Estimates for ideal, clean interfaces

compound & functional & remark & result \\
\hline
Pm-3m ScPd₃(111) deposited on R-3 MgTiO₃(01-12) & surrogate r2SCAN+rVV10 & this method failed a lab check: work of separation & separation work 1.8 J m⁻² \\
P4/mmm TaRu(110) deposited on P4/mmm BaNb₄O₆(100) & surrogate r2SCAN+rVV10 & - & separation work 3.8 J m⁻² \\
Pm-3m HoTl(110) on P42/mnm ZnF2(110) & surrogate r2SCAN+rVV10 & this method failed a lab check: work of separation & separation work 1.7 J m⁻² \\
Fm-3m DyH2(111) on P63/mmc Ti2AlC(0001) & surrogate r2SCAN+rVV10 & - & separation work 2.6 J m⁻² \\
P6₂22 NbSi₂(10-11) deposited on R-3c GaF₃(01-12) & surrogate r2SCAN+rVV10 & this method failed a lab check: work of separation & separation work 1 J m⁻² \\
Pnma Sb₂S₃(100) deposited on I-42d CdGeAs₂(100) & surrogate r2SCAN+rVV10 & - & separation work 0.5 J m⁻² \\
Pm-3m VRh₃(110) deposited on Pm-3m NbIr₃(100) & surrogate r2SCAN+rVV10 & - & separation work 5.6 J m⁻² \\
P6/mmm ScB₂(11-20) deposited on Pmc2₁ AlGaN₂(100) [wurtzite (11-20)] & surrogate r2SCAN+rVV10 & this method failed a lab check: work of separation & separation work 3 J m⁻² \\
film of TiAl(101) on TaN-terminated TaN(11−21) (ε-TaN structure) & surrogate r2SCAN+rVV10 & this method has passed no lab check, and failed one on pairs that react & ideal work of separation (W_sep) 3.2 J m⁻² \\
Pm-3m HoMg(100) deposited on R-3m CuGaO₂(01-12) & surrogate r2SCAN+rVV10 & this method failed a lab check: work of separation & separation work 2.7 J m⁻² \\
I4/m Hf₅Te₄(110) deposited on Fm-3m Rh₂P(100) & surrogate r2SCAN+rVV10 & - & separation work 2.8 J m⁻² \\
Fd-3m LuIr₂(111) deposited on R3m InSe(0001) & surrogate r2SCAN+rVV10 & this method failed a lab check: work of separation & separation work 1.7 J m⁻² \\
Fm-3m Au(111) deposited on Cmcm TiSi₂(001) & surrogate r2SCAN+rVV10 & - & separation work 2.4 J m⁻² \\
I4/mmm Gd₂BiO₂(001) deposited on Pm-3m Ca₃PN(110) & surrogate r2SCAN+rVV10 & this method failed a lab check: work of separation & separation work 1.6 J m⁻² \\
P4/mbm V3B2(100) on Pm-3m YbIn(100) & surrogate r2SCAN+rVV10 & - & separation work 3.3 J m⁻² \\